These calculated values have been blurred a little, so none is exact

| Compound | Space group | System | Method | Remark | Result |
|---|---|---|---|---|---|
| alpha-quartz SiO2 | P3221 | first-neighbour pair formed by S occupying one O site and a single Hf atom replacing Si | approximate HSE06 | - | binding energy in the neutral charge state 0.61 eV |
| baddeleyite-type HfO2 | - | C on O's site next to interstitial F | approximate HSE06 | C_O–F_i(+1) can rearrange into a lower defect; C_O–F_i can rearrange into a lower defect; F_i can rearrange into a lower defect | pair binding energy at total charge +1 2.28 eV |
| rutile GeO2 | P42/mnm | N on O's site next to N on O's site | approximate HSE06 | the host may rearrange around N_O–N_O(+4); the host may rearrange around N_O(+4) | binding energy (positive if they attract) (N_O(0) + N_O(+4) → N_O–N_O(+4)) 2.94 eV |
| CuAu-I ordered InGaAs2 | P-4m2 | S_As-Te_As pair, an ordered alloy | approximate HSE06 | - | pair binding energy for a Fermi level at the valence band's top -0.23 eV |
| 4H-SiC | - | nearest-neighbor pair of a vacant Si site and N at a C site | approximate HSE06 | N_C–v_Si can rearrange into a lower defect; v_Si can rearrange into a lower defect | fixed-charge binding energy for N_C(+1) + v_Si(-1) → N_C–v_Si(0) 2 eV |
| zinc-blende ZnS | - | Na on the Zn sublattice immediately neighbouring an extra H atom between lattice sites | approximate HSE06 | - | defect-pair binding energy for Na_Zn(-1) + H_i(+1) → Na_Zn–H_i(0) 0.78 eV |
| diamond-cubic Ge | Fd-3m | Al on Ge's site next to a vacancy of Ge | approximate HSE06 | Al_Ge–v_Ge(-2) may not be converged | binding energy, neutral complex from neutral partners 0.56 eV |
| wurtzite AlN | P63mc | substitutional C on the N site next to Zn at a site normally held by Al | approximate HSE06 | - | energy lowering upon pairing, C_N(0) + Zn_Al(0) → C_N–Zn_Al(0) 0.98 eV |
| β-Ga2O3 | - | Be_Ga-N_O complex | approximate HSE06 | the host may rearrange around Be_Ga–N_O(+3) | stabilization energy of the pair in Be_Ga(0) + N_O(+3) → Be_Ga–N_O(+3) 1.8 eV |
| bixbyite In2O3 | - | nearest-neighbour pair of a single Mg atom replacing In and Ge substituting for In | approximate HSE06 | - | binding energy, neutral complex from neutral partners 2.35 eV |
| wurtzite GaN | - | 1NN complex of one Si atom in place of a host Ga atom with one O atom in place of a host N atom | approximate HSE06 | - | binding energy, neutral complex from neutral partners -0.82 eV |
| HfZrO4 | Pc | lanthanum at a zirconium site paired with substitutional tantalum on the hafnium sublattice, an ordered alloy | approximate HSE06 | the host may rearrange around La_Zr–Ta_Hf(+2); the host may rearrange around La_Zr(+1) | binding energy of the pair in charge state +2 -0.21 eV |
| InGaZnO4 | P2/m | nearest-neighbour pair of a single Mg atom replacing Zn and substitutional Al on the Ga site, an ordered alloy | approximate HSE06 | - | binding energy, neutral complex from neutral partners -0.15 eV |
| zinc-blende GaAs | - | complex of Mg in place of one Ga atom and an O atom occupying an As site | approximate HSE06 | - | binding energy (attraction positive) for Mg_Ga(-1) + O_As(+1) → Mg_Ga–O_As(0) 1.34 eV |
| zinc-blende SiGe | - | B on Si's site next to Sn on Ge's site, an ordered alloy | approximate HSE06 | B_Si–Sn_Ge(-1) can rearrange into a lower defect; B_Si(-1) can rearrange into a lower defect; Sn_Ge(0) can rearrange into a lower defect | binding energy evaluated at mid-gap 0.27 eV |
| sapphire (Al2O3) | - | first-neighbour pair formed by the O interstitial and a single O interstitial | approximate HSE06 | O_i–O_i(-4) may not be converged | binding energy (attraction positive) for O_i(-2) + O_i(-2) → O_i–O_i(-4) 0.16 eV |